# Estimates from a network trained on simulations for possibly hypothetical materials

According to an ML model of the study of adsorption in HSE06 (starting from r²SCAN's structures), the (103) surface of Hf2OsPb [P4/mmm] has an O adsorption energy (HSE06) of -2.44 eV. According to ML-DFT-r2SCAN, the (112) surface of Pd$_{3}$Pt$_{3}$Y$_{2}$ [Pmmm, #47] has an energy of adsorption of H$_{2}$O (r²SCAN meta-GGA) of -0.89 eV. According to ML-DFT-r2SCAN, the (10-14) surface of Ca4MnO5 [R-3m] has an energy of adsorption of OH (r²SCAN meta-GGA) of -0.01 eV. According to ML-RPBE, the (001) surface of Mn$_{2}$Nb [I4/mmm, #139] has a *CO adsorption energy ΔE from RPBE of -1.91 eV. According to ML-BEEF-vdW, on RPBE's structures, the (111) surface of FePt$_{2}$Zn [Pmmm, #47] has a ΔE$_{ads}$ of H* (DFT, BEEF-vdW) of -0.35 eV. At the ML-DFT-r2SCAN level, the (130) surface of GePd$_{3}$Sr$_{4}$ [Pmm2, #25] shows a F adsorption energy (r2SCAN) of -2.76 eV. According to ML-DFT-r2SCAN, the (011) surface of AuGe [Pnma, #62] has a H adsorption energy (r2SCAN) of 0.03 eV. At the ML-RPBE level, the (100) surface of MgMn$_{2}$Se$_{3}$ [Cmc2$_{1}$, #36] shows a H adsorption energy (RPBE) of 1.68 eV. According to ML-RPBE, the (110) surface of RuV$_{2}$W [Fm$\bar{3}$m, #225] has a H adsorption energy (RPBE) of -0.76 eV. According to an ML model of the study of adsorption in HSE06 (starting from r²SCAN's structures), the (10$\bar{1}$4) surface of Co$_{3}$CuMg$_{2}$O$_{8}$ [R3m, #160] has an O adsorption energy (HSE06) of 2.30 eV. At the ML-RPBE level, the (310) surface of Co$_{4}$Zr [I4/m, #87] shows a *COOH adsorption energy ΔE from RPBE of -1.46 eV. According to ML-DFT-r2SCAN, the (100) surface of FeO$_{4}$Sc$_{2}$ [Fd$\bar{3}$m, #227] has a H adsorption energy (r2SCAN) of -0.18 eV. According to an ML model of the study of adsorption in HSE06+D4 (starting from r²SCAN's structures), the (100) surface of As$_{4}$Co$_{4}$HfTi$_{2}$ [Pm, #6] has a ΔE$_{ads}$(CO) at the HSE06-D4 level of -2.25 eV. According to ML-DFT-r2SCAN, the (0001) surface of Au$_{2}$CNb$_{2}$ [P$\bar{3}$m1, #164] has an energy of adsorption of CO (r²SCAN meta-GGA) of -0.57 eV. According to an ML model of the study of adsorption in HSE06 (starting from r²SCAN's structures), the (0001) surface of IrRu3 [P63/mmc] has a S adsorption energy (HSE06) of -2.49 eV. According to ML-DFT-r2SCAN, the (111) surface of Sc$_{2}$Te$_{3}$ [Fddd, #70] has an O adsorption energy (r2SCAN) of -0.02 eV. According to ML-DFT-r2SCAN, the (10$\bar{1}$4) surface of In$_{3}$Zr$_{4}$ [R$\bar{3}$m, #166] has an O adsorption energy (r2SCAN) of -3.06 eV. According to an ML model of the study of adsorption in HSE06+D4 (starting from r²SCAN's structures), the (10$\bar{1}$1) surface of Al$_{2}$Ca$_{3}$Mg$_{7}$ [R$\bar{3}$m, #166] has an E$_{ads}$(S) from HSE06+D4 of -2.80 eV. At the ML-RPBE level, the (113) surface of Cr$_{2}$Mn$_{3}$O$_{6}$ [Pnnm, #58] shows a H adsorption energy (RPBE) of -0.20 eV. At the ML-RPBE level, the (001) surface of GaRh$_{3}$Sb$_{2}$ [P2$_{1}$/m, #11] shows a C adsorption energy (RPBE) of 2.83 eV. According to ML-RPBE, the (001) surface of N$_{4}$NiTi$_{6}$ [Cmcm, #63] has a *CO adsorption energy ΔE from RPBE of -2.36 eV. At the ML-DFT-r2SCAN level, the (100) surface of As$_{2}$MgS$_{5}$ [P$\bar{1}$, #2] shows a H adsorption energy (r2SCAN) of 0.52 eV. According to ML-RPBE, the (110) surface of O$_{2}$Sr [I4/mmm, #139] has a H adsorption energy (RPBE) of 0.04 eV. At the ML model of the study of adsorption in HSE06 (starting from r²SCAN's structures) level, the (023) surface of TiCu3Mg2 [Cmme] shows a H adsorption energy (HSE06) of -0.83 eV. At the ML-RPBE level, the (110) surface of AsIr$_{3}$Ni$_{2}$ [P4$_{1}$32, #213] shows a *OH adsorption energy ΔE from RPBE of 0.11 eV. According to ML-RPBE, the (310) surface of Ag$_{8}$Ga$_{4}$Mg [C2/m, #12] has a H adsorption energy (RPBE) of 0.22 eV. At the ML-RPBE level, the (110) surface of IrPtSb [F$\bar{4}$3m, #216] shows a *CH$_{3}$ adsorption energy ΔE from RPBE of 0.83 eV. According to ML-RPBE, the (015) surface of ordered Sr$_{0.1875}$Ca$_{0.8125}$ [Amm2, #38] has a *CH$_{3}$ adsorption energy ΔE from RPBE of 0.22 eV. According to an ML model of the study of adsorption in HSE06 (starting from r²SCAN's structures), the (001) surface of Ag3Sn8 [P4/mmm] has a H adsorption energy (HSE06) of 0.49 eV. At the ML-BEEF-vdW, on RPBE's structures level, the (001) surface of Li$_{3}$Pd [Pmmn, #59] shows a ΔE$_{ads}$ of H* (DFT, BEEF-vdW) of -0.45 eV. At the ML model of the study of adsorption in HSE06 (starting from r²SCAN's structures) level, the (211) surface of Ca$_{3}$O$_{17}$OsZr$_{6}$ [P4$_{1}$2$_{1}$2, #92] shows an O adsorption energy (HSE06) of 0.74 eV. At the ML model of the study of adsorption in HSE06+D4 (starting from r²SCAN's structures) level, the (10$\bar{1}$2) surface of SSc$_{3}$Si$_{2}$ [P$\bar{3}$m1, #164] shows a ΔE$_{ads}$(OH) at the HSE06-D4 level of -1.52 eV.